Estimated by a model fitted to DFT

According to surrogate HSE06, B on the C sublattice adjacent to a single Fe atom replacing C in 4H-SiC has a binding energy for E_F pinned at mid-gap of 0.64 eV.
According to ML-HSE06, the Mo_Ga substitutional defect in the first coordination shell of substitutional F on the N site in wurtzite GaN (P63mc) has a binding energy for all-neutral constituents of 0.95 eV.
According to ML-HSE06, N at an O site beside N at an O site in monoclinic HfO2 (P21/c) has a neutral binding energy of 1.63 eV.
According to estimated HSE06, a nearest-neighbor pair of a C interstitial and C on the O site in α-quartz SiO2 has a charge-neutral pair binding energy of 4.28 eV.
At the estimated HSE06 level, the B_Al substitutional defect directly beside the Mn_i defect in α-Al2O3 shows a stabilization energy of the pair in B_Al(0) + Mn_i(+1) → B_Al–Mn_i(+1) of 1.43 eV.